Estimated by a model fitted to DFT

compound; symmetry; case; functional; remark; result
beta-Ga2O3; C2/m; vacancy of Ga next to interstitial Cr; ML-HSE06; -; binding energy of the complex (positive means attraction) for Fermi energy at the conduction band edge 2.54 eV
monoclinic HfO2; P21/c; interstitial C next to interstitial F; estimated HSE06; -; binding energy of the complex (positive means attraction) for C_i³⁻ + F_i⁻ ⇌ (C_i–F_i)⁴⁻ -0.18 eV
HfZrO4; Pc; P on Zr's site next to Sr on Hf's site, an ordered alloy; estimated HSE06; -; binding energy of the complex (positive means attraction) for P_Zr³⁻ + Sr_Hf²⁻ ⇌ (P_Zr–Sr_Hf)⁵⁻ -0.32 eV
fluorite CaF2; -; niobium-arsenic pair (Nb_Ca–As_F); surrogate HSE06; -; binding energy of the complex (positive means attraction) for As_F³⁺ + Nb_Ca³⁺ ⇌ (As_F–Nb_Ca)⁶⁺ -1.31 eV
Si-I; -; chromium-chlorine pair (Cr_i–Cl_i); ML-HSE06; -; binding energy of the complex (positive means attraction) for Cl_i⁺ + Cr_i⁺ ⇌ (Cl_i–Cr_i)²⁺ 0.14 eV
diamond-cubic Ge; -; interstitial tellurium (Te_i) diffusion, 1+ charge state; ML-predicted r2SCAN; -; migration barrier 1.12 eV
wurtzite ZnO; #186; oxygen-barium pair (O_i–Ba_Zn); ML-HSE06; -; binding energy of the complex (positive means attraction) for neutral defects 0.22 eV
CuAu-I ordered InGaAs2; P-4m2; Ge on Ga's site next to Sc on In's site, an ordered alloy; ML-predicted HSE06; -; binding energy of the complex (positive means attraction) for Ge_Ga⁺ + Sc_In⁰ ⇌ (Ge_Ga–Sc_In)⁺ -0.02 eV
zinc-blende BN; -; iron-chlorine pair (Fe_i–Cl_N); ML-HSE06; shallow levels aren't counted; Ec − ε(3+/4+) 5.4 eV
beta-Si3N4; #176; lithium-germanium pair (Li_i–Ge_Si); ML-predicted HSE06; -; binding energy of the complex (positive means attraction) for Fermi energy at the valence band edge 0.09 eV
α-quartz SiO2; #154; vanadium in an interstitial position complexed with silicon-site tin; estimated HSE06; shallow levels aren't counted; ε(+/2+) − Ev 2.54 eV
3C-SiC; -; migration of the Fe_Si–Va_Si pair, 1+ charge state; estimated r2SCAN; -; migration barrier 5.34 eV
theta-Al2O3; -; silicon-indium pair (Si_O–In_Al); ML-predicted HSE06; shallow levels aren't counted; ε(2-/-) − Ev 4.95 eV
monoclinic ZrO2; P21/c; In on Zr's site next to K on Zr's site; ML-HSE06; -; binding energy of the complex (positive means attraction) for In_Zr⁰ + K_Zr⁺ ⇌ (In_Zr–K_Zr)⁺ 0.74 eV
rutile (TiO2); -; rhenium-boron pair (Re_Ti–B_Ti); surrogate HSE06; shallow levels aren't counted; ε(0/+) − Ev 2.57 eV
cassiterite (SnO2); -; vanadium in an interstitial position complexed with tin-site gallium; surrogate HSE06; shallow levels aren't counted; ε(0/+) − Ev 2.79 eV